Estimates for ideal, clean interfaces

Crystal  Method  Remark  Work of separation [J/m^2]
ZrS2(0001)/PbSe(111)  estimated r²SCAN+rVV10  -  0.28
Ni(110)/Zr5Si3(10-10)  estimated r²SCAN+rVV10  -  4.27
I4/m Hf5Te4(110) on Fm-3m Al(111)  estimated r²SCAN+rVV10  -  1.17
P63/mmc InSe(0001) on R-3m RbSmO2(0001)  estimated r²SCAN+rVV10  -  0.27
I4/mcm W5Si3(101) on P6/mmm YSi2(10-11)  estimated r²SCAN+rVV10  -  2.9
Pbam Ru5Si3(110) on P63/mmc LaSeF(0001)  estimated r²SCAN+rVV10  this method failed a lab check: work of separation  0.98
Ni3P(101)/ZrB2(10-11)  estimated r²SCAN+rVV10  -  3.85
MnO2(110)/KCl(110)  estimated r²SCAN+rVV10  -  0.63
DyNiSb(100)/BaO(100)  estimated r²SCAN+rVV10  -  1.21
P6/mmm SrAg5(10-10) on R-3 CaSnO3(0001)  estimated r²SCAN+rVV10  this method failed a lab check: work of separation  1.08
LiPb(10-11)/ScNi2(100)  estimated r²SCAN+rVV10  -  2.19
Ti3AlN(110)/TmIn3(111)  estimated r²SCAN+rVV10  -  3.03